Machine-learning estimates, not calculations

## tetragonal Ni3P(110)/cubic LaSe(100)
surrogate r2SCAN+rVV10 results
separation work: 1.93 J/m²

## P63/mmc AgCoO2(10-10) on Fm-3m SrF2(110)
surrogate r2SCAN+rVV10 results
separation work: 0.65 J/m²

## monoclinic LaTaO4(001)/cubic KHgF3(110)
surrogate r2SCAN+rVV10 results
separation work: 1.21 J/m²

## Chevrel-phase Mo3Te4(11-20)/hexagonal PtSb(10-10)
surrogate r2SCAN+rVV10 results
separation work: 0.66 J/m²